Q: What does ML-r2SCAN meta-GGA give for Ti3Co5P4 (Pm)?
A: The bare plasma frequency ωpl is 1.30 eV.